# Output of a DFT surrogate

- amorphous Al₀.₅Ga₀.₅O₁.₀₉N₀.₂₇/GaN interface: ML-r²SCAN with hybrid band edges (remark: a learned potential made the glass; this method failed a lab check) electron barrier 1.09 eV
- La₄Ga₂Se₄S₁₁ (Cmmm): ML-r²SCAN+rVV10 electron effective mass 0.61 electron masses
- Ba4Zr3TiO12 (I4mm), Ba migration by the interstitial mechanism, charge: 2, path: the easiest: ML-r²SCAN on a learned potential's paths migration barrier 0.16 eV
- amorphous SiO₂ covered by Ru₃Ir: ML-r²SCAN (remark: a learned potential made the glass) unrelaxed work of separation 0.85 J/m²
- glassy Si-La-O (cation ratio Si:La = 84:16): an ML model of a learned potential density 2.84 g/cm³
- Ca₆Al₇O₁₆F (I-42d): ML-HSE06 electronic permittivity 2.52
- (B3P4H16)(BF4) (R3), F vacancy: ML-r²SCAN+rVV10 with HSE06 band edges (remark: further charges may be stable) transition level above valence band (0/-1) 5.48 eV
- amorphous Sb40Ge14S46: ML-HSE06 (remark: a learned potential made the glass) predicted gap without tail states 1.79 eV
- Zn (0001)/single-layer WSSe (Se side down) contact: ML-r²SCAN+rVV10 unrelaxed work of separation 0.43 J/m²
- VS₂/single-layer GaTe contact: ML-r²SCAN+rVV10 unrelaxed work of separation 0.27 J/m²
- Fm-3m KH (100) on P2₁/c La₂Si₂O₇ (011): ML-r²SCAN+rVV10 (remark: this method failed a lab check) work of separation 0.78 J/m²
- TiN (100)/single-layer α-In₂Se₃ (tetrahedral In down) contact: ML-r²SCAN+rVV10 with HSE06 band edges (remark: this method failed a lab check) electron barrier -0.11 eV
- SrAs (P-62m), one arsenic and one strontium atom with their lattice sites swapped, charge: 0: ML-r²SCAN+rVV10 energy to exchange two nearby atoms 6.31 eV
- amorphous SiO2/HfO2 with an oxide layer of 75% Pa and 25% Pm: ML-r²SCAN (remark: a learned potential made the glass; this method failed a lab check; the HfO2 is largely crystalline) threshold shift -0.216 V
- amorphous ZrO₂ covered by largely disordered Mo₃Sr, interfacial oxygen 4.5 nm⁻²: ML-r²SCAN (remark: a learned potential made the glass; this method failed a lab check) effective work function 3.49 eV
- Co7Ni21Mo7W (P31m): ML-PBEsol bulk modulus 264 GPa
- amorphous ZrO₂ covered by Ti₃Pt, interfacial oxygen 7 nm⁻²: ML-r²SCAN (remark: a learned potential made the glass) unrelaxed work of separation 3.87 J/m²
- Na₃YN₂(111) surface (Ia-3): ML-r²SCAN ionization energy 2.11 eV
- glassy W-N-Al-Ir (26 at.% N, 9 at.% Al and 9 at.% Ir, balance W): ML-r²SCAN (remark: a learned potential made the glass; the modulus is about 15% above a fully relaxed glass's) Young's modulus 215 GPa
- Fe₂CrO₆ (P-31m): ML-r²SCAN predicted band gap 0.07 eV
- ordered Ge₀.₂₅Si₀.₇₅O₂ (P3₂21), Ge-site vanadium: ML-HSE06 (remark: further charges may be stable) transition level above valence band (0/-1) 4.82 eV
- Pm-3m TmIn₃ (100) deposited on P6₃/mmc MoS₂ (0001): ML-r²SCAN+rVV10 with HSE06 band edges (remark: this method failed a lab check; 4f levels left out) electron barrier 0.39 eV
- Cs24LaAu7F48 (I-42m): ML-HSE06 predicted band gap 3.92 eV
- Na₃La₂ZnRe₃Pb₆O₂₂(100) surface (Pa-3): ML-r²SCAN surface energy 0.54 J/m²